ML-r2SCAN+U+rVV10 gives C3H3RbMnO6 (P2_13) a sound velocity vT (shear mode) of 1.92 km s⁻¹.
ML-r2SCAN+rVV10 gives Fr3LaPu2S6 (C2/m) a m*_DOS,h of 10.6 m_0.
ML-DFT-r2SCAN predicts that LuCuHfS4 (P4122) has a crystallographic density Dx of 6.17 g cm⁻³.
ML-DFT-r2SCAN predicts that Y4AlGaO9 (Pbcn) has a total magnetic moment per atom of 0.000 μ_B/atom.